Estimated by a model fitted to DFT

We ran ML-estimated HSE06 on the nearest-neighbour pair of a single N vacancy and one Ag atom in place of a host Al atom in wurtzite AlN (remark: shallow levels aren't counted) and found that its charge transition level (-1/-2) below the conduction band minimum is 0.3 eV.

When a complex of a bismuth atom occupying a silicon site and a Li_i interstitial in silicon is calculated with ML-predicted HSE06 (remark: shallow levels aren't counted), the +2/+1 level below the conduction band minimum is 0.36 eV.

We ran surrogate HSE06 on a nearest-neighbor pair of substitutional Si on the Mo sublattice and a Li_Mo substitution in 2H-MoS2 (remark: shallow levels aren't counted) and found that its -2/-3 thermodynamic level below the CBM is 0.29 eV.

When Cu-site In paired with interstitial vanadium in Cu2O [Pn-3m, #224] is calculated with estimated HSE06 (remark: shallow levels aren't counted), the (+2/+1) level's depth below the conduction band minimum is 1.2 eV.